Machine-learning estimates for possibly hypothetical materials:

formula; method; specific interface energy γi [J m⁻²]
Zr2Cu/AlGaN2(000-1) stack; ML-r2SCAN; -1.01